Estimates, from a fitted model

For each compound: ML-estimated bandgap [electron volts]; ML-estimated Debye temperature [K]
FeS8Se3Zn 1.66 220
MnN4 3.43 380
AgMg3PSe6 2.26 220
F-43m GaN0.9997C0.0003 3.26 630
Rb2CdSe2S0.2O5.8 4.67 260
Sn0.9Ge0.1Se 0.84 190
SiGe0.4C0.6 1.58 720
Immm Cl9Cs5Mo2S4 2.23 140